# Surrogate-model predictions for possibly hypothetical materials (not first-principles results)

We ran ML-r2SCAN+U and HSE06 on TlMnF4 (space group C2/c, No. 15) and found that its static dielectric constant κ is 14.3.
We ran ML-r2SCAN+U on Sr2RhSbO6 (space group I4/m, No. 87) and found that its static dielectric constant κ is 15.6.
We ran ML-DFT (r2SCAN) on Pd(PO4)F (space group Pnma, No. 62) and found that its static dielectric constant κ is 10.0.
When thulium aluminum garnet (Tm3Al5O12) is calculated with ML-r2SCAN+U, with HSE06's ε∞, the static dielectric constant κ is 11.3.
We ran ML-r2SCANh on AgGaGeSe4 (space group I-4) and found that its static dielectric constant κ is 9.7.
When Sr3AgOsO6 (space group R-3c, No. 167) is calculated with ML-hybrid DFT (HSE06), the static dielectric constant κ is 15.2.
When Mg2Nb2O7 (space group Cmc21, No. 36) is calculated with ML-DFT (r2SCAN), the static dielectric constant κ is 38.3.
We ran ML-r2SCAN+U and HSE06 on AgSbO5 (space group C2/c, No. 15) and found that its static dielectric constant κ is 12.1.
We ran ML-r2SCAN+rVV10 on K2AgNbS4 (space group Fddd) and found that its static dielectric constant κ is 7.8.
We ran ML-r2SCANh on Al5Sb3Te3 (space group Pmm2) and found that its static dielectric constant κ is 10.1.
When AcTa3Al2N8 (space group P1, No. 1) is calculated with ML-DFT (r2SCAN), the static dielectric constant κ is 18.7.
We ran ML-DFT (r2SCAN) on Mg3Ta2O8 (space group I41/a, No. 88) and found that its static dielectric constant κ is 16.9.
When manganese tetraphosphide (MnP4) (space group P-1, No. 2) is calculated with ML-DFT (r2SCAN), the static dielectric constant κ is 21.7.
We ran ML-r2SCANh on RaTaNbO6 (space group P3, No. 143) and found that its static dielectric constant κ is 15.3.
We ran ML-r2SCAN+U and HSE06 on TaIn2RuO6 (space group R3, No. 146) and found that its static dielectric constant κ is 24.2.
We ran ML-r2SCAN0 on SrYAgF6 (space group P-31c, No. 163) and found that its static dielectric constant κ is 6.7.